# Predictions of a model fitted to DFT for real and hypothetical materials (not simulated directly)

* Rb3AlSe12Cl2 in Pnma: ML-r2SCAN+rVV10 effective mass of electrons 1.63 m_0
* W7Se6S8 in P4/mmm: ML-HSE06 with spin-orbit coupling where it matters, over all directions effective mass of electrons 0.46 m_0
* strontium hydroxychloride in Pnma: ML-r²SCAN effective mass of electrons 0.42 m_0
* O16H17AlBrNS in P-1: ML-r2SCAN+rVV10 effective mass of electrons 4.1 m_0
* K2CrPt2AuCl12 in Pnc2: ML-r2SCAN+rVV10 effective mass of electrons 4.2 m_0
* C12H9CoO4 in C2/c: ML-r2SCAN+U effective mass of electrons 6.8 m_0
* SrEr2S4 in Pnma: ML-r²SCAN effective mass of electrons 0.52 m_0
* CsRbSr2As2 in P4mm: ML-r2SCAN+rVV10 effective mass of electrons 0.256 m_0
* NaAcNiH6 in F-43m: ML-r²SCAN effective mass of electrons 0.52 m_0
* K2AcPuSe4 in P2/m: ML-r2SCAN+rVV10 effective mass of electrons 14.9 m_0
* Fr2Ni2PdS4 in Fmmm: ML-r2SCAN+rVV10 effective mass of electrons 1.42 m_0
* BaRu2O6 in Pbam: ML-r²SCAN effective mass of electrons 2.20 m_0
* SmAlSBr3F7 in Imm2: ML-r2SCAN+rVV10 effective mass of electrons 3.0 m_0
* Cs2GeI2Cl4 in I4/mmm: ML-r2SCAN+rVV10 effective mass of electrons 0.39 m_0
* GdO2 in P-1: ML-r²SCAN effective mass of electrons 2.60 m_0
* Ba4ZnRe2O12 in R-3m: ML-r²SCAN effective mass of electrons 2.14 m_0
* Ba2GaFe2F14 in Pc: ML-r2SCAN+U effective mass of electrons 22.2 m_0
* SmNbS4 in C2/c: ML-r²SCAN effective mass of electrons 1.19 m_0
* Li3Cr2TiS6 in C2/m: ML-r²SCAN effective mass of electrons 1.80 m_0
* La4Ti3O12 in Pna21: ML-r²SCAN effective mass of electrons 3.5 m_0
* Cs2AuSi in I-42m: ML-r²SCAN effective mass of electrons 0.64 m_0
* WB2O6 in P21212: ML-r2SCAN+U effective mass of electrons 1.86 m_0
* BaCoPaO5 in C2/c: ML-r2SCAN+U effective mass of electrons 22.4 m_0
* Li(H2SO4)3(HSO4) in P1: ML-r2SCAN+rVV10 effective mass of electrons 0.58 m_0